Ru11IrO48 (space group C2) | ML-r2SCAN+rVV10 | E_f -0.65 eV per atom
C6H9NIn6 (space group Cc) | ML-r2SCAN+rVV10 | E_f 0.02 eV per atom